# Estimates from a network trained on simulations for materials that may not exist

crystal; symmetry; system; method; remark; result
melt-quenched amorphous Si0.76P0.15Li0.09O1.94; -; -; ML-r²SCAN with HSE06's shift; "a learned potential made the glass; this method failed a lab check"; predicted Tauc gap 7.67 eV
In0.1875Ga0.8125As0.625Sb0.375/Zn0.25Cd0.5Mg0.25Se, strained to InP (001); -; -; ML-HSE06+SOC; this method failed a lab check; VBO (In0.1875Ga0.8125As0.625Sb0.375 − Zn0.25Cd0.5Mg0.25Se) 1.42 eV
Fe1 O16 Sb1 Zr6; No. 3; -; ML-HSE06, on the structure from r²SCAN+U; -; ε∞ 4.49
Cl2 Ir1 Sc3(11-20) surface; No. 194; -; ML-r2SCAN; -; surface formation energy 0.64 J/m^2
amorphous La75Hf25 oxynitride with 25% N; -; -; ML-r²SCAN+rVV10; a learned potential made the glass; volumetric mass density 6.95 g/cm3
La0.5Y0.5Sc0.75Lu0.25O3/LaScO3 on SrZr0.75Sn0.25O3(001); -; -; an ML model of a dielectric-dependent hybrid+SOC; this method failed a lab check; CBO (LaScO3 − La0.5Y0.5Sc0.75Lu0.25O3) -0.19 eV
B1 Rh9 Si2 Te18; No. 72; -; ML-HSE06; -; predicted Eg 0.13 eV
Ti3CuB3; Cmcm; (010) surface; ML-r2SCAN; -; WF 3.75 eV
Ce2 Li4 Mn2 Rh1 S10; No. 1; -; ML-r²SCANh; -; predicted Eg 0.71 eV
Co5 O15 V2 Zn2; No. 15; at 300 K; ML-r²SCAN+U; -; κL (isotopically pure) 12.5 W/m·K
O14 Pt2 Ta3 Zn1; No. 57; -; ML-HSE06; -; predicted Eg 0.00 eV
hexagonal LaCu2(10-11) on top of antifluorite Li2O(111); -; -; ML-r²SCAN+rVV10; this method failed a lab check; ideal work of separation 0.60 J/m^2